Learned estimates of DFT results for known or invented materials (not simulated directly).

| formula | space group | case | theory | γ_surf [J/m²] |
|---|---|---|---|---|
| B2Sb2Te5(01-14) surface | P-3m1 | - | ML-r2SCAN+rVV10 | 0.28 |
| Sc2NSe(0001) surface | P6_3/mmc | - | ML-PBEsol | 1.32 |
| Ba2AlIn6Ir | Cmcm | (111) surface | ML-r2SCAN+rVV10 | 0.85 |
| Sr12Ce2Bi3O21(110) surface | Pmn2_1 | - | ML-r²SCAN | 0.67 |